Predictions of a model fitted to DFT for known or invented materials (not simulated directly).

[ML-DFT-r2SCAN] BaPtTeO6 (P312, trigonal): electronic permittivity by r2SCAN = 4.01